Machine-learning estimates, not calculations

Compound & Method & Remark & Separation work [J m-2] \\
\hline
β-Co(111)/cubic Xe(111) & ML-estimated r²SCAN+rVV10 & this method failed a lab check: work of separation & 0.33 \\
α-Al(110)/trigonal ZrSe$_2$(0001) & ML-estimated r²SCAN+rVV10 & this method failed a lab check: work of separation & 0.68 \\
Fd-3m LaMg2(100) on Cmcm ScGe(010) & ML-estimated r²SCAN+rVV10 & - & 1.45 \\
P63/mmc TaS2(0001) on P4/mmm FePt(001) & ML-estimated r²SCAN+rVV10 & - & 2.34 \\
trigonal Hf$_2$N$_2$S(01-11)/monoclinic HgCdO$_2$(100) & ML-estimated r²SCAN+rVV10 & - & 1.15 \\
cubic Fe$_4$N(100)/monoclinic ZrS$_3$(001) & ML-estimated r²SCAN+rVV10 & this method failed a lab check: work of separation & 3.02 \\
orthorhombic perovskite GdGaO$_3$(100)/tetragonal Si$_3$Ge(112) [diamond structure (110)] & ML-estimated r²SCAN+rVV10 & - & 2 \\
B2 SmRh(100)/spinel MgSc$_2$S$_4$(100) & ML-estimated r²SCAN+rVV10 & this method failed a lab check: work of separation & 2.01 \\
cubic LaNi$_2$(100)/trigonal GeO$_2$(01-11) & ML-estimated r²SCAN+rVV10 & this method failed a lab check: work of separation & 3.56 \\
body-centered cubic Mo(111)/trigonal HfTe$_2$(0001) & ML-estimated r²SCAN+rVV10 & - & 1.52 \\
cubic NbN(100)/orthorhombic FeP$_2$(101) & ML-estimated r²SCAN+rVV10 & this method failed a lab check: work of separation & 2.29 \\
orthorhombic Zr$_3$AlN(001)/cubic Pd$_3$Sn(110) & ML-estimated r²SCAN+rVV10 & - & 3.87 \\